Crystal  Symmetry  Theory  Index of refraction
monoclinic La4WN6  No. 5  ML-HSE06  2.60
rhombohedral SrFe2As2O7  No. 155  ML-HSE06  1.78
cubic BaLa2O4  No. 227  ML-r²SCAN  1.94
triclinic Cu2CdO4  No. 1  ML-r²SCAN  3.13
rhombohedral magnesium orthotellurate (Mg3TeO6)  No. 148  ML-HSE06  1.74
AlSnSbTe  R3m  ML-r2SCAN and r2SCAN+rVV10  3.34
monoclinic KBiO2  No. 15  ML-HSE06  1.94
rhombohedral Ga3O3Cs  No. 148  ML-r²SCAN  2.04